{"formula": "Ca2Sc2O5", "sg": "P4/mmm", "xc": "ML-r²SCAN", "elastic stiffness C12 [GPa]": 134}
{"formula": "LaAlTe2", "sg": "#6", "xc": "ML-r²SCAN+rVV10", "elastic stiffness C12 [GPa]": 34}
{"formula": "CaLaIn2", "sg": "#123", "xc": "ML-r²SCAN", "elastic stiffness C12 [GPa]": 36}
{"formula": "CaMoO4", "sg": "#13", "xc": "ML-r²SCAN", "elastic stiffness C12 [GPa]": 64}
{"formula": "MgCo8Ag7Pd16", "sg": "#139", "xc": "ML-r²SCAN", "elastic stiffness C12 [GPa]": 94}
{"formula": "Li2LaYP4O14", "sg": "#2", "xc": "ML-r²SCAN", "elastic stiffness C12 [GPa]": 52}
{"formula": "ScBe5", "sg": "P6/mmm", "xc": "ML-r²SCAN", "elastic stiffness C12 [GPa]": 30}
{"formula": "Sr2Nb3Sb4", "sg": "P21/c", "xc": "ML-r²SCAN+rVV10", "elastic stiffness C12 [GPa]": 47}
{"formula": "Pd4Au3Pb2", "sg": "#12", "xc": "ML-r²SCAN", "elastic stiffness C12 [GPa]": 118}
{"formula": "Ag3In3Ga8", "sg": "#71", "xc": "ML-r²SCAN", "elastic stiffness C12 [GPa]": 56}
{"formula": "Ba3Sr9Te5S7", "sg": "#1", "xc": "ML-r²SCAN+rVV10", "elastic stiffness C12 [GPa]": 22}
{"formula": "Zr2Ru6B", "sg": "P-6m2", "xc": "ML-r²SCAN", "elastic stiffness C12 [GPa]": 201}
{"formula": "AsSe3", "sg": "#65", "xc": "ML-r²SCAN+rVV10", "elastic stiffness C12 [GPa]": 30}
{"formula": "Ti3NbV8", "sg": "#160", "xc": "ML-r²SCAN", "elastic stiffness C12 [GPa]": 139}
{"formula": "Sr3ScBi3", "sg": "#198", "xc": "ML-r²SCAN+rVV10", "elastic stiffness C12 [GPa]": 18}
{"formula": "ThGa2O5", "sg": "#15", "xc": "ML-r²SCAN", "elastic stiffness C12 [GPa]": 109}